Estimates for ideal, clean interfaces

## RbNdS2(0001) (R-3m)/Ca2PI(0001) (R-3m) interface
ML-estimated r²SCAN+rVV10 results
work of separation per unit area: 0.25 J/m²

## Cd(0001) (P63/mmc)/LaZn(111) (Pm-3m) interface
ML-estimated r²SCAN+rVV10 results
work of separation per unit area: 1.63 J/m²

## Ca3SnO(110) (Pm-3m)/LaVO4(010) (P21/c) interface
ML-estimated r²SCAN+rVV10 results
work of separation per unit area: 1.09 J/m²

## Ge(110) (Fd-3m)/SrZrO3(001) (Pnma) interface
ML-estimated r²SCAN+rVV10 results
work of separation per unit area: 1.35 J/m²

## F-43m SiC(110) on P212121 BeO2H2(001)
ML-estimated r²SCAN+rVV10 results
work of separation per unit area: 2.3 J/m²

## ZrSi(010) (Cmcm)/NbTe4(110) (P4/mcc) interface
ML-estimated r²SCAN+rVV10 results
work of separation per unit area: 0.9 J/m²

## Ti2AlN(0001) (P63/mmc)/Au2O3(010) (Fdd2) interface
ML-estimated r²SCAN+rVV10 results
remark: this method failed a lab check: work of separation
work of separation per unit area: 8.44 J/m²

## Ni2Si(001) (Pnma)/Ba3W2O9(01-12) (R-3c) interface
ML-estimated r²SCAN+rVV10 results
remark: this method failed a lab check: work of separation
work of separation per unit area: 0.99 J/m²

## AlN(10-10) (P63mc)/NiTiO3(10-11) (R-3) interface
ML-estimated r²SCAN+rVV10 results
work of separation per unit area: 2.15 J/m²

## Pm-3n Nb3Sn(100) on F-43m GaAs(110)
ML-estimated r²SCAN+rVV10 results
remark: this method failed a lab check: work of separation
work of separation per unit area: 2.18 J/m²

## Ti3InN(100) (Pm-3m)/TaN(10-10) (P-62m) interface
ML-estimated r²SCAN+rVV10 results
work of separation per unit area: 4.13 J/m²

## R-3m RbLaO2(10-14) on I4/mmm Sr2ZnN2(001)
ML-estimated r²SCAN+rVV10 results
work of separation per unit area: 1.42 J/m²

## Pb(110) (Fm-3m)/ZnCN2(110) (I-42d) interface
ML-estimated r²SCAN+rVV10 results
remark: this method failed a lab check: work of separation
work of separation per unit area: 0.43 J/m²

## Cr5B3(001) (I4/mcm)/NaLuS2(10-14) (R-3m) interface
ML-estimated r²SCAN+rVV10 results
remark: this method failed a lab check: work of separation
work of separation per unit area: 2.11 J/m²

## Ce(111) on Pt-ended PtCoO2(0001) (delafossite structure)
ML-estimated r²SCAN+rVV10 results
remark: this method has passed no lab check, and failed one on pairs that react
interface separation energy: 5.64 J/m²

## P63/mcm Zr5Al3C(10-10) on Fd-3m LaRu2(100)
ML-estimated r²SCAN+rVV10 results
work of separation per unit area: 3.47 J/m²

## SrSn(001) (Cmcm)/AuSn4(110) (Ccce) interface
ML-estimated r²SCAN+rVV10 results
work of separation per unit area: 1.25 J/m²

## LaPb3(100) (Pm-3m)/NdSb(100) (Fm-3m) interface
ML-estimated r²SCAN+rVV10 results
work of separation per unit area: 0.97 J/m²

## VTc(111) (Pm-3m)/Nb3Te4(10-10) (P63/m) interface
ML-estimated r²SCAN+rVV10 results
work of separation per unit area: 3.03 J/m²

## KYS2(0001) (R-3m)/Ge4As2Te7(0001) (R-3m) interface
ML-estimated r²SCAN+rVV10 results
work of separation per unit area: 0.25 J/m²

## ThGe(100) (Fm-3m)/AuBr(001) (P42/ncm) interface
ML-estimated r²SCAN+rVV10 results
remark: this method failed a lab check: work of separation
work of separation per unit area: 0.56 J/m²

## Ta5N6(10-10) (P63/mcm)/Ga2O3(01-12) (R-3c) interface
ML-estimated r²SCAN+rVV10 results
remark: this method failed a lab check: work of separation
work of separation per unit area: 3.06 J/m²

## KF(100) (Fm-3m)/NiSi3P4(100) (I-42m) interface
ML-estimated r²SCAN+rVV10 results
work of separation per unit area: 0.21 J/m²

## NbIr(101) (P4/mmm)/ScAl3(111) (Pm-3m) interface
ML-estimated r²SCAN+rVV10 results
work of separation per unit area: 4.35 J/m²

## NaScO2(0001) (R-3m)/Mg2PN3(100) (Cmc21) interface
ML-estimated r²SCAN+rVV10 results
work of separation per unit area: 1.17 J/m²

## Zr(0001) deposited on orthorhombic perovskite-structured YAlO3(010)
ML-estimated r²SCAN+rVV10 results
remark: this method failed a lab check: a work of adhesion's change between two substrates
interface separation energy: 3.09 J/m²

## Pm-3m ScAl3(100) on I-4 ZnIn2Te4(001)
ML-estimated r²SCAN+rVV10 results
remark: this method failed a lab check: work of separation
work of separation per unit area: 1.2 J/m²

## V(100) (Im-3m)/VTc(111) (Pm-3m) interface
ML-estimated r²SCAN+rVV10 results
work of separation per unit area: 5.94 J/m²

## Fe(110) deposited on C49-structured HfSi2(111)
ML-estimated r²SCAN+rVV10 results
remark: this method has passed no lab check, and failed one on pairs that react
interface separation energy: 4.01 J/m²

## V3Ge(100) (Pm-3n)/V3S(100) (I-42m) interface
ML-estimated r²SCAN+rVV10 results
work of separation per unit area: 4.41 J/m²

## La(111) deposited on rock salt-structured LiF(001)
ML-estimated r²SCAN+rVV10 results
remark: this method failed a lab check: a work of adhesion's change between two substrates
interface separation energy: 0.3 J/m²

## HoHg(100) (Pm-3m)/Y3TaO7(010) (C2221) interface
ML-estimated r²SCAN+rVV10 results
remark: this method failed a lab check: work of separation
work of separation per unit area: 1.91 J/m²